Estimates, from a fitted model

# ML-estimated band gap [electronvolts]; ML-estimated Debye temperature Θ_D [K]
K0.97Na0.03H3F4 = 10.73 279
In2Te2.7Sb0.3 = 0.92 158
Sr0.2Ba1.8CoAg2Se2O2 = 1.49 208
BAs0.98P0.02 = 1.80 664
In3Se2 = 0.65 192
Sm2PbS5 = 1.57 250
Rb0.94Cs0.06NiF3 = 5.23 402
Ag0.05Cu0.45GePb1.75S4 = 1.57 204